Surrogate-model predictions

[surrogate DFT-HSE06] α-GaN, Cl_i-In_Ga associate (remark: shallow levels aren't counted): (0/-1) acceptor level above the valence band = 2.47 eV
[surrogate DFT-r2SCAN] rhombohedral LaAlO3, diffusion of interstitial Ca, charge state +2: migration barrier = 1.51 eV
[ML-DFT-HSE06] β-Ga2O3 (space group C2/m, no. 12), Mn_i-Li_Ga associate: binding energy of the complex for Li_Ga^-2 + Mn_i^+2 -> (Li_Ga-Mn_i)^0 (energy cost of separating the pair) = 2.67 eV
[estimated DFT-HSE06] HfZrO4 (space group Pc), Li on Hf's site next to Ti on Hf's site, an ordered alloy: binding energy of the complex for Li_Hf^-3 + Ti_Hf^-1 -> (Li_Hf-Ti_Hf)^-4 (energy cost of separating the pair) = -0.32 eV
[surrogate DFT-HSE06] monoclinic HfO2, vanadium at an interstitial site adjacent to Fe replacing Hf (remark: shallow levels aren't counted): (+3/+2) triple donor level above the valence band = 0.3 eV
[ML-predicted DFT-HSE06] h-BN (space group P63/mmc), N on B's site next to Zr on B's site (remark: shallow levels aren't counted): (-1/-2) double acceptor level above the valence band = 5.4 eV
[ML-estimated DFT-HSE06] periclase (MgO), F_O-Cu_Mg associate (remark: shallow levels aren't counted): (+2/+1) double donor level above the valence band = 0.54 eV
[estimated DFT-HSE06] 2H-WS2 (space group P63/mmc), C on W's site next to Mo on W's site: binding energy of the complex for neutral defects (energy cost of separating the pair) = -0.03 eV
[ML-estimated DFT-HSE06] α-Al2O3, Si_Al-As_Al associate (remark: shallow levels aren't counted): (-1/-3) transition level above the valence band = 7.11 eV
[surrogate DFT-HSE06] α-quartz GeO2, S_O-P_Ge associate: binding energy of the complex for EF at midgap (energy cost of separating the pair) = -0.08 eV
[ML-DFT-r2SCAN] CdTe (space group F-43m), W migration by the interstitial mechanism, zinc-blende, charge +2: migration barrier = 0.91 eV
[estimated DFT-HSE06] InGaZnO4 (space group P2/m, no. 10), V_In-Zr_In associate, chemically ordered alloy (remark: shallow levels aren't counted): (+1/-1) transition level above the valence band = 1.05 eV
[ML-predicted DFT-HSE06] zinc-blende Si0.5Ge0.5 (space group F-43m, no. 216), Fe_i-P_Si associate, chemically ordered alloy: binding energy of the complex for neutral defects (energy cost of separating the pair) = 0.04 eV
[ML-estimated DFT-HSE06] zinc-blende GaAs (space group F-43m, no. 216), V_Ga-Fe_Ga associate: binding energy of the complex for Fe_Ga^0 + V_Ga^-1 -> (Fe_Ga-V_Ga)^-1 (energy cost of separating the pair) = 0.21 eV
[estimated DFT-r2SCAN] C (space group Fd-3m), Ti migration by the interstitial mechanism, diamond-cubic, charge +2: migration barrier = 1.43 eV
[ML-estimated DFT-HSE06] monoclinic ZrO2 (space group P21/c), Ba on Zr's site next to La on Zr's site: binding energy of the complex for Ba_Zr^+1 + La_Zr^0 -> (Ba_Zr-La_Zr)^+1 (energy cost of separating the pair) = 0.44 eV
[surrogate DFT-HSE06] cubic In2O3, N_i-La_In associate (remark: shallow levels aren't counted): (0/-1) acceptor level below the conduction band = 0.37 eV
[estimated DFT-HSE06] wurtzite AlN (space group P63mc, no. 186), Zr_Al-Mn_Al associate: binding energy of the complex for EF at the CBM (energy cost of separating the pair) = 0.14 eV
[estimated DFT-HSE06] cubic Y2O3 (space group Ia-3, no. 206), V_Y-Zn_Y associate: binding energy of the complex for Zn_Y^0 + V_Y^+1 -> (Zn_Y-V_Y)^+1 (energy cost of separating the pair) = 1.43 eV
[ML-estimated DFT-r2SCAN] zinc-blende ZnTe, migration of the C_Te–V_Te pair, charge state 0: migration barrier = 1.93 eV
[surrogate DFT-HSE06] 2H-MoS2, Cr_i-F_S associate (remark: shallow levels aren't counted): (+2/+1) double donor level above the valence band = 0.09 eV
[surrogate DFT-HSE06] BAs (space group F-43m), Ta migration by the vacancy mechanism, zinc-blende, on B's site, paired with a vacancy of B, charge 0: migration barrier = 3.92 eV
[surrogate DFT-HSE06] diamond-cubic Ge (space group Fd-3m), interstitial F next to interstitial Mn: binding energy of the complex for F_i^-1 + Mn_i^+2 -> (F_i-Mn_i)^+1 (energy cost of separating the pair) = 0.94 eV
[ML-DFT-HSE06] 4H-SiC (space group P63mc, no. 186), N_i-Pd_C associate: binding energy of the complex for neutral defects (energy cost of separating the pair) = 1.48 eV